Predictions of a model fitted to DFT for possibly hypothetical materials (not simulated directly).

We ran ML-DFT-r2SCAN on orthorhombic Ba₁₄NdBi₉As₁₄ (Immm, orthorhombic) and found that its absorption cross section per unit volume of a small sphere in water from 400 to 700 nm is 14 μm²/μm³.
We ran ML-DFT-r2SCAN on hexagonal CrPtAu₆ (P6̄m2, hexagonal) and found that its absorption cross section per unit volume of a small sphere in water from 400 to 700 nm is 20 μm²/μm³.
We ran ML-DFT-r2SCAN on trigonal BaCu₂Al₄Si (P3̄, trigonal) and found that its absorption cross section per unit volume of a small sphere in water from 400 to 700 nm is 11 μm²/μm³.
We ran ML-DFT-r2SCAN on orthorhombic Ba₃O₂H (Immm, orthorhombic) and found that its absorption cross section per unit volume of a small sphere in water from 400 to 700 nm is 5.1 μm²/μm³.